Approximate values from a learned model for real and hypothetical materials:

monolayer PtSe2 on Nb2CS2 by ML-r2SCAN+rVV10 with HSE06 band edges (remark: this method failed a lab check) → n-type Schottky barrier height 1.39 eV
single-layer MoS2/Ti(0001) by ML-r2SCAN+rVV10 with HSE06 band edges (remark: this method failed a lab check) → n-type Schottky barrier height 0.88 eV
single-layer PtSe2/Co(0001) by ML-r2SCAN+rVV10 with HSE06 band edges (remark: this method failed a lab check) → n-type Schottky barrier height 1.05 eV
monolayer ZrSe2 on RuAl(110) by ML-r2SCAN+rVV10 with HSE06 band edges (remark: this method failed a lab check) → n-type Schottky barrier height 0.36 eV
single-layer h-BN/Ag(100) by ML-r2SCAN+rVV10 with HSE06 band edges (remark: this method failed a lab check) → n-type Schottky barrier height 2.47 eV
single-layer arsenene/NiSi2(111) by ML-r2SCAN+rVV10 with HSE06 band edges (remark: this method failed a lab check) → n-type Schottky barrier height 0.75 eV
single-layer BiOBr/CoSi2(110) by ML-r2SCAN+rVV10 with HSE06 band edges (remark: this method failed a lab check) → n-type Schottky barrier height -0.16 eV
monolayer PdSe2 on Ta2Se by ML-r2SCAN+rVV10 with HSE06 band edges (remark: this method failed a lab check) → n-type Schottky barrier height 0.60 eV
single-layer antimonene/Ti(10-11) by ML-r2SCAN+rVV10 with HSE06 band edges (remark: this method failed a lab check) → n-type Schottky barrier height 1.03 eV
single-layer antimonene/Td-WTe2 by ML-r2SCAN+rVV10 with HSE06 band edges (remark: this method failed a lab check) → n-type Schottky barrier height 1.32 eV
single-layer PbI2/Co(0001) by ML-r2SCAN+rVV10 with HSE06 band edges (remark: this method failed a lab check) → n-type Schottky barrier height -0.04 eV
single-layer α-In2Se3 (tetrahedral In down)/NiSi2(110) by ML-r2SCAN+rVV10 with HSE06 band edges (remark: this method failed a lab check) → n-type Schottky barrier height 0.57 eV